Estimated by a model fitted to DFT

{"compound": "β-SiC", "system": "Ge-P pair (Ge_{Si}–P_{Si})", "method": "ML-predicted HSE06 hybrid DFT", "binding energy (positive if they attract) (between neutral defects) [eV]": -0.01}
{"compound": "θ-Al₂O₃", "system": "C-Lu pair (C_{Al}–Lu_{Al})", "method": "ML-predicted HSE06 hybrid DFT", "binding energy (positive if they attract) (C_Al(-2) + Lu_Al(0) + 2 e⁻ → C_Al–Lu_Al(-4)) [eV]": 1.3}
{"compound": "HfZrO4", "space_group": "Pc", "system": "Cd on Zr's site next to interstitial N, an ordered alloy", "method": "estimated HSE06 hybrid DFT", "binding energy (positive if they attract) (Cd_Zr(-2) + N_i(-1) → Cd_Zr–N_i(-3)) [eV]": -0.08}
{"compound": "cuprite Cu2O", "system": "B on Cu's site next to interstitial C", "method": "ML-HSE06 hybrid DFT", "binding energy (positive if they attract) (B_Cu(0) + C_i(0) → B_Cu–C_i(0)) [eV]": 2.69}